Estimates from a network trained on simulations for real and hypothetical materials (not first-principles results)

[ML-r²SCAN+rVV10] MgPdO3 (R-3): shear modulus = 83 GPa
[ML-DFT-r2SCAN] orthorhombic Zr₂TaTe₈Mo (Immm): shear modulus = 16 GPa
[ML-DFT-r2SCAN] hexagonal Ta₂Fe₃Ga intermetallic (P6₃/mmc): shear modulus = 106 GPa
[ML-DFT-r2SCAN] orthorhombic Ba₆Y₄Mg₃Ti₂Zn₉ (Cccm): shear modulus = 17 GPa
[ML-r²SCAN+rVV10] K4O(SO4) (P21/m): shear modulus = 12 GPa
[ML-DFT-r2SCAN] hexagonal titanium chromium silicide Ti₃Cr₂Si₃ (P6₃/mcm): shear modulus = 104 GPa
[ML-DFT-r2SCAN] hexagonal ScAuBi intermetallic (P-62c): shear modulus = 25 GPa
[ML-DFT-r2SCAN] tetragonal titanium manganese oxide TiMn₃O₅ (P4mm): shear modulus = 52 GPa
[ML-DFT-r2SCAN] orthorhombic vanadium chromium carbide VCr₂C (Cmcm): shear modulus = 165 GPa
[ML-r²SCAN+U+rVV10] triclinic C₂H₁₄Co₂N₂O₁₀P₂ (P1): shear modulus = 18 GPa
[ML-r²SCAN+rVV10] monoclinic samarium hafnium fluoride SmHfF₇ (P2₁): shear modulus = 29 GPa
[ML-DFT-r2SCAN] Be2Si5N8 (P21/m): shear modulus = 149 GPa
[ML-DFT-r2SCAN] AuCu5Al7 (Imm2): shear modulus = 65 GPa
[ML-r²SCAN+rVV10] triclinic GaB₂P₉N₁₈ (P-1): shear modulus = 128 GPa
[ML-r²SCAN+rVV10] monoclinic Hg₄Ga₂S₆IBr (Cm): shear modulus = 13 GPa
[ML-r²SCAN+rVV10] rhombohedral RbSbS₂ (R-3m): shear modulus = 26 GPa